| crystal | symmetry | system | functional | remark | result |
|---|---|---|---|---|---|
| BiScO3/Sr0.5Pb0.5SnO3 on AgNbO3(001) | - | - | an ML model of a dielectric-dependent hybrid + SOC | this method failed a lab check | barrier height for electrons going from BiScO3 to Sr0.5Pb0.5SnO3 -0.51 eV |
| amorphous Si0.76La0.19Al0.05O1.39N0.33 | - | - | ML-r²SCAN | a learned potential made the glass | formation energy -2.68 eV atom⁻¹ |
| Fm-3m Ca(111) on P63/mmc CuAlO2(11-20) | - | - | ML-r²SCAN+rVV10 | this method failed a lab check | work of separation 1.81 J/m² |
| Hg0.375Cd0.4375Mg0.1875S0.5625Se0.25Te0.1875/MgTe on GaAs(110) | - | - | ML-HSE06 + SOC | this method failed a lab check | barrier height for holes going from Hg0.375Cd0.4375Mg0.1875S0.5625Se0.25Te0.1875 to MgTe -0.25 eV |
| BeCdGe2P4 | I-4 | germanium on the beryllium site | ML-HSE06 | further charges may be stable | (+/0) donor level above the valence band 1.33 eV |
| ZnInGeN3 | P3m1 | - | ML-r²SCAN | - | G 73 GPa |
| AgHg12 | Im-3 | neutral Hg vacancy, Hg-rich | ML-r²SCAN | - | formation energy 0.18 eV |
| Ta2MnRh9 | P4/mmm | vacancy-mediated rhodium self-diffusion, path: the easiest | ML-r²SCAN on a learned potential's paths | - | E_mig 1.86 eV |
| amorphous In2O3-SnO2-GeO2 (molar ratio 56.2:28.1:15.6) | - | - | ML-r²SCAN+rVV10 | a learned potential made the glass | volumetric mass density 6.62 g/cc |
| Ba2NaSr3Cd3IO12 | P-1 | - | ML-r²SCAN | - | G 42.7 GPa |
| CuBr2Cl homobilayer | - | - | ML-r²SCAN+rVV10 | this method failed a lab check | work of separation 0.240 J/m² |
| LaCaSbO(1 0 2) surface | P4/nmm | from the bulk band edges | ML-HSE06 | - | ionization potential (IP) 3.40 eV |